cubic KBr(100) with a hexagonal Mg(10-10) overlayer by ML-r2SCAN+rVV10 with HSE06 band edges (remark: this method failed a lab check) => ΦBn 1.4 eV
monoclinic Ta2O5(110) with a rhombohedral Y2C(0001) overlayer, fit 3 by ML-r2SCAN+rVV10 with HSE06 band edges (remark: this method failed a lab check) => ΦBn 0.3 eV